Neural-network predictions for materials that may not exist (not first-principles results):

ML-r2SCAN+rVV10 run on a-Se82Sb13S5 (remark: a learned potential made the glass) finished: elastic modulus = 14 GPa
ML-r2SCAN+rVV10 run on amorphous Nb95Zr5 oxide (remark: a learned potential made the glass) finished: elastic modulus = 66 GPa
ML-r2SCAN+rVV10 run on a-Ta38Si32C30 (ρ = 2.405 g/cm³) (remark: a learned potential made the glass) finished: elastic modulus = 200 GPa
ML-r2SCAN+rVV10 run on a-H32Si68 (ρ = 2.163 g/cm³) (remark: a learned potential made the glass) finished: elastic modulus = 85 GPa
ML-r2SCAN+rVV10 run on amorphous B83H17 at 2.196 g/cm³ (remark: a learned potential made the glass) finished: elastic modulus = 295 GPa
ML-r2SCAN+rVV10 run on amorphous Zn48Ta23Y20Mg9 oxide (remark: a learned potential made the glass) finished: elastic modulus = 102 GPa
ML-r2SCAN+rVV10 run on amorphous Ge24S45Te31 (remark: a learned potential made the glass) finished: elastic modulus = 17 GPa
ML-r2SCAN+rVV10 run on a-TiO2-ZnO-Ta2O5 (molar ratio 80.4:16.5:3.1) (remark: a learned potential made the glass) finished: elastic modulus = 118 GPa
ML-r2SCAN+rVV10 run on a-Al2O3-SiO2-BaO (molar ratio 31.6:38.2:30.3) (remark: a learned potential made the glass) finished: elastic modulus = 71 GPa
ML-r2SCAN+rVV10 run on a-ZnO-Ga2O3-La2O3 (molar ratio 63.9:32:4.1) (remark: a learned potential made the glass) finished: elastic modulus = 95 GPa
ML-r2SCAN+rVV10 run on amorphous Si28H27C21N24 at 2.236 g/cm³ (remark: a learned potential made the glass) finished: elastic modulus = 139 GPa
ML-r2SCAN+rVV10 run on a-Al2O3-SiO2-ZnO (molar ratio 68.1:25.2:6.7) (remark: a learned potential made the glass) finished: elastic modulus = 142 GPa
ML-r2SCAN+rVV10 run on amorphous Fe oxynitride with 12% N (remark: a learned potential made the glass) finished: elastic modulus = 106 GPa
ML-r2SCAN+rVV10 run on a-Hf0.45Si0.39Pb0.16O1.16N0.45 (remark: a learned potential made the glass) finished: elastic modulus = 111 GPa
ML-r2SCAN+rVV10 run on a-Zr0.71Sc0.29O1.33N0.35 (remark: a learned potential made the glass) finished: elastic modulus = 146 GPa
ML-r2SCAN+rVV10 run on amorphous C96Si4 at 2.401 g/cm³ (remark: a learned potential made the glass) finished: elastic modulus = 304 GPa